Estimates from a network trained on simulations for real and hypothetical materials (not first-principles results):

Formula  Space group  System  Method  Surface energy per unit area [J/m²]
orthorhombic CsIn2SiAs  Pnma  (011) face  ML-r²SCAN+rVV10  0.56
Chevrel-phase SrMo6Se8  -  (11-26) face  ML-r²SCAN  0.43
tetragonal Ti2PbS3O2  I4/m  (100) face  ML-r²SCAN  0.32
InAl2P3  Cc  (101) surface  ML-r²SCAN  0.94